V7Fe9Sb8 (F-43m)
functional: ML-r2SCAN
Js: 0.168 T